Pd(001) on CaWO4(001) (scheelite structure) was studied in ML-r2SCAN+rVV10 (remark: this method failed a lab check), where its work of adhesion (capped at twice the metal surface energy) equals 0.81 J/m2.